# Values estimated by a neural network

[ML-r2SCAN+U] Co3O8 in Cmmm: predicted band gap with spin-orbit coupling = 0.06 eV
[ML-r2SCAN+rVV10 shifted to the HSE06 gap] SrHfGa2I4 in R3: refractive index at long wavelengths = 2.66
[ML-r2SCAN] ordered Hf0.25Ti0.75O2 in P-1: vibrational free energy (200 K) = 65.5 meV/atom
[ML-r2SCAN+U shifted to the HSE06 gap] Si3O4 in C222: onset of direct absorption at 1 per μm = 3.62 eV
[ML-r2SCAN + spin-orbit coupling] C15H20BrFO3 in P2_1: r2SCAN gap with the coupling = 4.07 eV
[ML-r2SCAN+rVV10] Ra2Sm6TiTe14C in C2: hole density of states mass = 1.74 m_e
[ML-r2SCAN] Sr3AlHS4 in P2/c: highest polar longitudinal frequency = 878 cm-1
[ML-r2SCAN] CaLaNi17 in R3m: resistivity times mean free path along worst axis = 16.7 ×10⁻¹⁶ Ω m²
[ML-r2SCAN] WCo3B2 in P6/mmm: resistivity times mean free path along best axis = 5.81 ×10⁻¹⁶ Ω m²
[ML-r2SCAN] BaLa2SnO6 in R-3: electron Frohlich coupling = 2.63
[ML-r2SCAN+U shifted to the HSE06 gap] Ni3TiSb2(PO4)6 in R3: birefringence at 589 nm = 0.081
[ML-HSE06] Li2MgP2 in P-3m1: predicted least direct gap = 1.88 eV